hexagonal Ba-Ga-Al-Sn compound Ba₅Ga₂Al₃Sn (P6̄m2) | ML-DFT (r2SCAN) | wavelength (dip in reflectance): 493 nm
orthorhombic NbAsSe₃ (Pnma) | ML-r2SCAN+rVV10 | wavelength (dip in reflectance): 512 nm
monoclinic Hf₆C₃OMg₂ (C2/m) | ML-DFT (r2SCAN) | wavelength (dip in reflectance): 447 nm
hexagonal Ba₂La₃Si₇ (barium lanthanum silicide) (P6̄2m) | ML-DFT (r2SCAN) | wavelength (dip in reflectance): 488 nm
orthorhombic ScNi₂RuC (scandium nickel ruthenium carbide) (Pmc2₁) | ML-DFT (r2SCAN) | wavelength (dip in reflectance): 466 nm
hexagonal Dy-Ti-Cd compound DyTiCd (P6̄2m) | ML-DFT (r2SCAN) | wavelength (dip in reflectance): 504 nm
hexagonal Ta₆BP₂ (P6̄2m) | ML-DFT (r2SCAN) | wavelength (dip in reflectance): 446 nm
tetragonal Ta-V-W compound TaVW₄ (P4/mmm) | ML-DFT (r2SCAN) | wavelength (dip in reflectance): 438 nm
orthorhombic Ag-Pd-Cu compound Ag₃Pd₂Cu₃ (Cmcm) | ML-DFT (r2SCAN) | wavelength (dip in reflectance): 512 nm
cubic La-V compound La₇V (Fm3̄m) | ML-DFT (r2SCAN) | wavelength (dip in reflectance): 589 nm
Mn2FeRh4Au (R-3m) | ML-DFT (r2SCAN) | wavelength (dip in reflectance): 478 nm
tetragonal Sr₂Cu₄AuSb₃ (strontium copper gold antimonide) (P4̄m2) | ML-DFT (r2SCAN) | wavelength (dip in reflectance): 521 nm
hexagonal S₃PdAg₂In₃ (P6̄2m) | ML-DFT (r2SCAN) | wavelength (dip in reflectance): 531 nm
hexagonal La₂Al₃Ge (lanthanum aluminum germanide) (P6̄m2) | ML-DFT (r2SCAN) | wavelength (dip in reflectance): 494 nm
orthorhombic NiSnSbPd (Cmm2) | ML-DFT (r2SCAN) | wavelength (dip in reflectance): 464 nm
PtAl2 (P-62m) | ML-DFT (r2SCAN) | wavelength (dip in reflectance): 398 nm
cubic Mn-In-Ga compound Mn₂InGa (Fm3̄m) | ML-DFT (r2SCAN) | wavelength (dip in reflectance): 490 nm
tetragonal Yb₃VCrSi₆Rh₇ (P4/nmm) | ML-DFT (r2SCAN) | wavelength (dip in reflectance): 500 nm
orthorhombic Gd-Os compound Gd₃Os (Pnma) | ML-DFT (r2SCAN) | wavelength (dip in reflectance): 528 nm
orthorhombic Y₂DyB₂ (yttrium dysprosium boride) (Cmmm) | ML-DFT (r2SCAN) | wavelength (dip in reflectance): 510 nm
orthorhombic Sr-Pt-Rh compound Sr₂PtRh₂ (Amm2) | ML-DFT (r2SCAN) | wavelength (dip in reflectance): 524 nm
Nb4CdSnO8 (R3m) | ML-DFT (r2SCAN) | wavelength (dip in reflectance): 539 nm
rhombohedral CuMgCrTe₃ (copper magnesium chromium telluride) (R3m) | ML-r2SCAN+rVV10 | wavelength (dip in reflectance): 559 nm
orthorhombic Zr-Ru-Zn compound Zr₆RuZn₂ (Imm2) | ML-DFT (r2SCAN) | wavelength (dip in reflectance): 493 nm